Estimated by a model fitted to DFT

crystal, space group, system, theory, result
4H-SiC, P63mc, B on C's site next to Ga on C's site, ML-estimated HSE06, binding energy of the complex for B_C^× + Ga_C^•• → (B_C–Ga_C)^•• (> 0 is attractive) 1.22 eV
alpha-alumina, -, W–Cu complex (W_Al–Cu_i), ML-HSE06, binding energy of the complex for neutral pair from neutral constituents (> 0 is attractive) 2.65 eV
hafnium silicate, I41/amd, Mn on the Si site paired with vanadium in an interstitial position, estimated HSE06, binding energy of the complex for Fermi energy at the conduction band edge (> 0 is attractive) -0.21 eV
gallium nitride, -, La–Li complex (LaGa–LiGa), ML-HSE06, binding energy of the complex for La_Ga^• + Li_Ga^× → (La_Ga–Li_Ga)^• (> 0 is attractive) 1.59 eV
beta-Ga2O3, C2/m, F on O's site next to interstitial K, ML-predicted HSE06, binding energy of the complex for F_O^• + K_i^• → (F_O–K_i)^•• (> 0 is attractive) -0.36 eV